Estimated by a model fitted to DFT

At the ML-predicted r2SCAN+rVV10 level, trigonal Sm2O2Se(01-11) deposited on trigonal CaZn2P2(10-11) shows a work of separation (WoS) of 1.1 J/m².